A machine-learned model estimated all of the following values to approximate the stated functional; they are not calculations or measurements. Some random noise has been added.

When the vacancy-dopant cluster Te3PV in α-germanium is treated with surrogate hybrid DFT (HSE06), the total complex binding energy (summed formation energies of the neutral constituents minus that of the neutral cluster) is 8.4 eV.
The entry for a substitutional Zn impurity adjacent to a substitutional In impurity in diamond cubic elemental silicon (Fd-3m, no. 227) records the surrogate hybrid DFT (HSE06) pairing energy (> 0 is attractive) for neutral defects as about 1.1 eV.
Property: binding energy (positive if they attract) (between neutral defects); system: O on Si's site next to interstitial Au in diamond cubic Si (Fd-3m); surrogate hybrid DFT (HSE06) value: about 2.6 eV.
Surrogate hybrid DFT (HSE06) puts the pairing energy for neutral pair from neutral constituents (positive if bound) for the (Ta_{Ge} + Ptᵢ) complex in zincblende SiGe (chemically ordered alloy) at 2.53 eV.
Within surrogate hybrid DFT (HSE06), the total binding energy (neutral cluster relative to all its separate neutral parts, positive if bound) for a vacant site bordered by one Si and one P in substitutional positions in α-Ge comes to about 1.4 eV.
The surrogate hybrid DFT (HSE06) prediction for the binding energy (positive if they attract) (between neutral defects) of Ru_{i}-H_{Ge} in zinc-blende SiGe (an ordered alloy) is 3.8 eV.
Here the complex binding energy for neutral defects (positive = bound) for the In–N complex (In_{Ge}–N_{Si}) in zincblende Si0.5Ge0.5 (alloy in an ordered configuration) is given by surrogate hybrid DFT (HSE06) as 1.8 eV.
Note that the surrogate hybrid DFT (HSE06) capture energy (drop in energy on adding one neutral interstitial to the neutral cluster) for diamond cubic Si containing Co at an interstitial site attached to the dopant-decorated vacancy S3V is about 2.1 eV.
Estimated binding energy (positive if they attract) (between neutral defects) for a silver substitutional paired with the oxygen interstitial (Ag$_\text{Ge}$–O$_\text{i}$) in Ge (surrogate hybrid DFT (HSE06)): 0.5 eV.
For a B-on-Si substitution adjacent to a W-on-Si substitution in zinc-blende SiGe (F-43m, ordered mixed crystal), the association energy (neutral defects, positive = bound) at the surrogate hybrid DFT (HSE06) level of theory is about 0.1 eV.
For one W atom in an interstitial position trapped by a vacancy decorated with three Se on adjacent substitutional sites in diamond-cubic Ge (Fd-3m), the surrogate hybrid DFT (HSE06) interstitial trapping energy (energy before capture minus energy after, neutral charge states throughout) is 1.8 eV.
According to surrogate hybrid DFT (HSE06), the pair binding energy (neutral pair from neutral constituents, positive if bound) for a pair made of interstitial zirconium and yttrium incorporated on the germanium sublattice (Zr_i–Y_Ge) in zincblende SiGe (ordered alloy structure) equals 2.7 eV.
Evaluating the pairing energy (positive = bound) for neutral defects for a calcium substitutional next to a phosphorus substitutional in Si with surrogate hybrid DFT (HSE06) gives about 2.1 eV.
The predicted trap binding energy (last interstitial only, all species neutral, positive if trapped) for the complex formed when Co at an interstitial site joins the vacancy-dopant cluster Bi2V in silicon (Si), using surrogate hybrid DFT (HSE06), is about 2.0 eV.
According to surrogate hybrid DFT (HSE06), the binding energy of the complex (energy released on pairing) for neutral defects for the In–Sn complex (In$_{Ge}$–Sn$_{Ge}$) in zinc-blende Si$_{0.5}$Ge$_{0.5}$ (F$\bar{4}$3m, compositionally ordered alloy) equals 0.58 eV.
Using surrogate hybrid DFT (HSE06), we find that the total cluster binding energy for the SiB3V cluster in diamond-cubic Ge (Fd-3m) (remark: all defects neutral) is about 0.13 eV.
